Estimates, from a fitted model

# ML-estimated band gap [eV]; ML-estimated enthalpy of formation [eV/at.]; ML-estimated bulk modulus B [GPa]
Rb3Ba2Sr3Ir2F21, 2.4 -3.22 43
Cu1.89Li0.11SnS3 (Cc), 1.0 -0.45 68
Li₂NiSe₄Sn, 0.9 -0.75 38
Cs₃GaSb₀.₄As₁.₆, 1.1 -0.60 15
Ba₂HgSe₃ (No. 62), 2.0 -1.63 39
Mg0.8Cu0.2CrO4, 1.9 -2.03 62
TlGaTe₁.₇S₀.₃, 1.1 -0.45 24
Sn0.87Ca0.13S, 1.2 -0.70 38